ML-r²SCAN with HSE06 band edges predicts that a barium interstitial (Baᵢ) in barium zirconium oxide (space group Pm3̄m) (optimal growth conditions for forming the defect) (remark: further charges may be stable) has a formation energy with the Fermi level at midgap of 5.2 eV.

an ML model of the study of a defect (r²SCAN, against HSE06's band edges) gives interstitial H in Mg4Nb2O9 (space group P-3c1) (remark: further charges may be stable) a defect formation energy E_f (EF at midgap, most favorable chemical potentials) of 0.5 eV.

ML-r²SCAN with HSE06 band edges predicts that V on K's site in K2PaV2O7 (space group C2/m) (in the growth that favours it most) (remark: further charges may be stable) has a formation energy with the Fermi level at midgap of 1.9 eV.

an ML model of the study of a defect (r²SCAN+rVV10, against HSE06's band edges) predicts that interstitial hydrogen (Hᵢ) in Li₁₁Sb₅Ti (space group Cm) (remark: further charges may be stable) has a defect formation energy E_f (EF at midgap, most favorable chemical potentials) of 1.1 eV.

ML-r²SCAN with HSE06 band edges predicts that a copper-on-sulfur antisite defect (Cu_{S}) in CZGeS (space group I4̄) (optimal growth conditions for forming the defect) (remark: further charges may be stable) has a formation energy with the Fermi level at midgap of 1.9 eV.

ML-r²SCAN+rVV10 with HSE06 band edges gives a selenium monovacancy (V_{Se}) in Ag₄K₂Se₅Ti (space group P6₃mc) (optimal growth conditions for forming the defect) (remark: further charges may be stable) a formation energy with the Fermi level at midgap of 1.9 eV.

ML-r²SCAN with HSE06 band edges predicts that Cu on Re's site in Cs2SmReN4 (space group Pmn21) (in the growth that favours it most) (remark: further charges may be stable) has a formation energy with the Fermi level at midgap of 4.0 eV.

ML-r²SCAN with HSE06 band edges predicts that a cobalt-on-barium antisite defect (Co_{Ba}) in BaCoIO₆ (space group P312) (optimal growth conditions for forming the defect) (remark: further charges may be stable) has a formation energy with the Fermi level at midgap of 2.9 eV.

an ML model of the study of a defect (r²SCAN, against HSE06's band edges) predicts that interstitial hydrogen (Hᵢ) in strontium yttrate (space group Cmcm) (remark: further charges may be stable) has a defect formation energy E_f (EF at midgap, most favorable chemical potentials) of 0.2 eV.

ML-r²SCAN with HSE06 band edges predicts that substitutional chlorine on the selenium site (Cl_{Se}) in Mo₂RuSe₄ (space group P1̄) (optimal growth conditions for forming the defect) (remark: further charges may be stable) has a formation energy with the Fermi level at midgap of 0.5 eV.

ML-r²SCAN with HSE06 band edges predicts that N on O's site in SiP2O7 (space group P63/m) (in the growth that favours it most) (remark: further charges may be stable) has a formation energy with the Fermi level at midgap of 1.0 eV.

an ML model of the study of a defect (r²SCAN, against HSE06's band edges, with one trapped carrier's self-interaction removed) predicts that substitutional tungsten on the carbon site (W_{C}) in C₁₈H₁₄O (space group P2₁) (remark: further charges may be stable) has a defect formation energy E_f (EF at midgap, most favorable chemical potentials) of 6.1 eV.

ML-r²SCAN with HSE06 band edges gives substitutional arsenic on the silicon site (As_{Si}) in AgGeP₃Si (space group Cm) (optimal growth conditions for forming the defect) (remark: further charges may be stable) a formation energy with the Fermi level at midgap of 1.3 eV.

ML-r²SCAN+rVV10 with HSE06 band edges predicts that substitutional antimony on the tin site (Sb_{Sn}) in O₃SnTi (space group P2₁/m) (optimal growth conditions for forming the defect) (remark: further charges may be stable) has a formation energy with the Fermi level at midgap of 0.6 eV.

ML-r²SCAN+rVV10 with HSE06 band edges predicts that B vacancy in CuGe2BP4 (space group I-4) (in the growth that favours it most) (remark: further charges may be stable) has a formation energy with the Fermi level at midgap of 2.1 eV.

ML-r²SCAN with HSE06 band edges predicts that substitutional dysprosium on the calcium site (Dy_{Ca}) in Al₆CaO₂₀V₄ (space group P1̄) (optimal growth conditions for forming the defect) (remark: further charges may be stable) has a formation energy with the Fermi level at midgap of -0.3 eV.